These calculated values have been blurred a little, so none is exact.

Turning to Ru diffusing interstitially in O₃SrTi (No. 140, tetragonal, 1+ charge state, unpaired electrons: 1) (remark: The search reached its limit of time before it had tried every likely hop, so a lower path is likelier than usual; The lowest form's or the saddle's largest moves, in the smaller cell and then in HSE06, add up to over 0.8 Å, so HSE06's value is less sure), the approximate r2SCAN migration barrier (in all three dimensions) amounts to about 2.17 eV.
According to approximate HSE06, the migration barrier (in all three dimensions) for Pd diffusing interstitially in C (No. 227, diamond-cubic, neutral charge state) equals about 3.53 eV.
Applied to B migration by the interstitial mechanism in SiO2 (P3221, α-quartz, charge -1) (remark: The r2SCAN search in the smaller supercell gave a path whose top lies 0.4 eV above this path's highest saddle in that same cell), approximate HSE06 gives the migration barrier (in all three dimensions) as about 2.67 eV.
With exchange and correlation described by approximate r2SCAN, the migration barrier (along [0 0 1]) for C diffusing interstitially in O₂Sn (No. 136, rutile, 4+ charge state) is about 0.94 eV.
Here the migration barrier (in all three dimensions) for P diffusing interstitially in GaSb (No. 216, zinc-blende, 1+ charge state) is given by approximate r2SCAN as 0.4 eV.
Question: For Sn migration by the vacancy mechanism in InP (F-43m, zinc-blende, on In's site, paired with a vacancy of In, charge -2), what is the migration barrier (in all three dimensions) in approximate r2SCAN? Answer: about 2.12 eV.
At the approximate r2SCAN level, the migration barrier (in all three dimensions) for Br migration by the interstitial mechanism in Y3Al5O12 (Ia-3d, garnet, charge +1) is about 1.26 eV.
With exchange and correlation described by approximate HSE06, the migration barrier (in all three dimensions) for diffusion of the Na_Zn-V_Zn complex in TeZn (No. 216, zinc-blende, 3- charge state) (remark: The guest and the vacancy have formal charges of one sign, so they may repel, and be kept together only by the definition; In r2SCAN a form with the empty site further from the guest, or the host further rearranged, lies up to 0.2 eV below the lowest compact form) is about 1.29 eV.
The table lists the approximate HSE06 migration barrier (along [0 0 1]) for Si diffusing interstitially in O₂Ti (No. 136, rutile, 4+ charge state) as 0.42 eV.
For Br diffusing interstitially in BN (No. 194, hexagonal, 1- charge state), the approximate HSE06 migration barrier (within the (0 0 1) plane) is about 0.1 eV.
Property: migration barrier (in all three dimensions); system: Pd diffusing interstitially in AsB (No. 216, zinc-blende, neutral charge state); approximate r2SCAN value: 0.81 eV.
In the approximate HSE06 description of diffusion of the F_O-V_O complex in Ga₂O₃ (No. 12, β-phase, 3+ charge state) (remark: The guest and the vacancy have formal charges of one sign, so they may repel, and be kept together only by the definition), the migration barrier (along [0 1 0]) is 1.17 eV.
At the approximate r2SCAN level, the migration barrier (in all three dimensions) for Pt diffusing interstitially in GeSi (No. 216, ordered zinc-blende, neutral charge state) is 0.57 eV.
If you need the migration barrier (in all three dimensions) for Fe diffusing interstitially in AsGa (No. 216, zinc-blende, 1+ charge state, unpaired electrons: 3) (remark: The search reached its limit of time before it had tried every likely hop, so a lower path is likelier than usual), approximate r2SCAN gives about 0.49 eV.
